Q: What does ML-r²SCAN give for WNiRh2C [Imm2]?
A: The single-crystal elastic constant C66 is 109 GPa.

Task: estimate the ML-r2SCAN+U shifted to the HSE06 gap result for copper cobaltite [Imma, orthorhombic].
Answer: c-axis refractive index at 589 nm 2.7

Q: What does ML-r²SCAN give for LaZnRhSi2 [I-4m2]?
A: The bulk modulus B is 122 GPa.

Q: What does ML-r2SCAN shifted to the HSE06 gap give for Na₃CsZnTeO₆ [C2, monoclinic]?
A: The photon energy at which the direct absorption coefficient reaches 10 μm⁻¹ is 5.2 eV.